Surrogate-model predictions

Calculations on a film of hexagonal ZrTe (11-20) on cubic SnTe (100) with ML-estimated r2SCAN+rVV10 (remark: this method failed a lab check: work of separation) yield an interface separation energy of 1.2 J/m².

With ML-estimated r2SCAN+rVV10, we obtain for a film of cubic Au (111) on cubic LaPt2 (100) an interface separation energy of 2.44 J/m².

Calculations on a film of cubic ThGe (100) on orthorhombic TiSi (210) with ML-estimated r2SCAN+rVV10 yield an interface separation energy of 2.04 J/m².

Calculations on a film of cubic HoMg (100) on hexagonal Ta3AlC2 (0001) with ML-estimated r2SCAN+rVV10 yield an interface separation energy of 3.32 J/m².

Calculations on Fm-3m InTe(110) on Pnma BaCu2Se2(001) with ML-estimated r2SCAN+rVV10 (remark: this method failed a lab check: work of separation) yield an interface separation energy of 1.11 J/m².

With ML-estimated r2SCAN+rVV10, we obtain for a film of orthorhombic NiSb2 (010) on cubic Co (110) an interface separation energy of 2.71 J/m².

With ML-estimated r2SCAN+rVV10, we obtain for a film of cubic SrHg (100) on tetragonal Pd4S (001) an interface separation energy of 2.78 J/m².

Calculations on a film of tetragonal NbIr (100) on hexagonal TaB2 (0001) with ML-estimated r2SCAN+rVV10 yield an interface separation energy of 5.8 J/m².

With ML-estimated r2SCAN+rVV10, we obtain for a film of tetragonal HfSiO4 (110) on tetragonal NiF2 (100) an interface separation energy of 2.22 J/m².

With ML-estimated r2SCAN+rVV10, we obtain for P63/mmc AlTi4N3(0001) on P4/mbm Nb3B2(110) an interface separation energy of 5.32 J/m².

Calculations on the Ta (110)–SnO2 (100) (rutile type) interface with ML-estimated r2SCAN+rVV10 (remark: this method failed a lab check: a work of adhesion's change between two substrates) yield a work of interfacial separation per unit area of 4.62 J/m².

Calculations on a film of cubic FeRh (111) on cubic BaTe (100) with ML-estimated r2SCAN+rVV10 (remark: this method failed a lab check: work of separation) yield an interface separation energy of 1.41 J/m².

Calculations on a film of orthorhombic LaCrO3 (100) on orthorhombic GdScO3 (001) with ML-estimated r2SCAN+rVV10 yield an interface separation energy of 3.11 J/m².

Calculations on Fm-3m Co2FeAl(100) on P-4m2 InGaAs2(100) [zincblende (110)] with ML-estimated r2SCAN+rVV10 (remark: this method failed a lab check: work of separation) yield an interface separation energy of 2.64 J/m².

Calculations on a film of orthorhombic Sr2Sn (100) on orthorhombic LaFeO3 (110) with ML-estimated r2SCAN+rVV10 yield an interface separation energy of 1.98 J/m².

With ML-estimated r2SCAN+rVV10, we obtain for a film of tetragonal K2HgO2 (110) on rhombohedral MgCN2 (01-12) an interface separation energy of 0.51 J/m².

Calculations on a film of orthorhombic Mg2PN3 (100) on rhombohedral ZnPtF6 (01-12) with ML-estimated r2SCAN+rVV10 yield an interface separation energy of 1.32 J/m².

Calculations on the Rh (001)–B-ended Ta2B (001) (CuAl2 type) interface with ML-estimated r2SCAN+rVV10 (remark: this method has passed no lab check, and failed one on pairs that react) yield a work of interfacial separation per unit area of 5.63 J/m².

Calculations on a film of cubic TmIn3 (110) on cubic ScPdSb (110) with ML-estimated r2SCAN+rVV10 (remark: this method failed a lab check: work of separation) yield an interface separation energy of 2.26 J/m².

With ML-estimated r2SCAN+rVV10, we obtain for I4/mmm Hf3Te2(001) on P6/mmm YB2(10-11) an interface separation energy of 0.88 J/m².

With ML-estimated r2SCAN+rVV10, we obtain for a film of orthorhombic Ru5Si3 (110) on hexagonal YGa2 (10-11) an interface separation energy of 3.52 J/m².

Calculations on a film of cubic Ta (100) on cubic LaBi (100) with ML-estimated r2SCAN+rVV10 yield an interface separation energy of 2.31 J/m².

With ML-estimated r2SCAN+rVV10, we obtain for a film of cubic HoTl (100) on tetragonal Zr5Te4 (100) an interface separation energy of 1.64 J/m².

Calculations on a film of orthorhombic SrNbO3 (010) on trigonal Ta2C (01-11) with ML-estimated r2SCAN+rVV10 yield an interface separation energy of 3.03 J/m².

Calculations on a film of cubic SnTe (100) on cubic LiF (100) with ML-estimated r2SCAN+rVV10 yield an interface separation energy of 0.23 J/m².

Calculations on Fm-3m Rb2S(111) on I4/mmm Sr2ZnN2(001) with ML-estimated r2SCAN+rVV10 yield an interface separation energy of 0.25 J/m².

With ML-estimated r2SCAN+rVV10, we obtain for Fm-3m ErSb(100) on Pmn21 Cu2ZnSiS4(010) (remark: this method failed a lab check: work of separation) an interface separation energy of 0.59 J/m².

With ML-estimated r2SCAN+rVV10, we obtain for a film of cubic Co (100) on tetragonal BaZrN2 (001) (remark: this method failed a lab check: work of separation) an interface separation energy of 0.85 J/m².

Calculations on a film of orthorhombic ZrPtGe (001) on orthorhombic AgCuS (100) with ML-estimated r2SCAN+rVV10 (remark: this method failed a lab check: work of separation) yield an interface separation energy of 2 J/m².

With ML-estimated r2SCAN+rVV10, we obtain for a film of tetragonal TiH2 (101) on hexagonal Pm (0001) an interface separation energy of 1.98 J/m².

Calculations on a film of cubic BAs (111)A on cubic Ge (111) with ML-estimated r2SCAN+rVV10 yield an interface separation energy of 2.09 J/m².

With ML-estimated r2SCAN+rVV10, we obtain for a film of tetragonal PaAs2 (001) on cubic YSe (100) an interface separation energy of 1.62 J/m².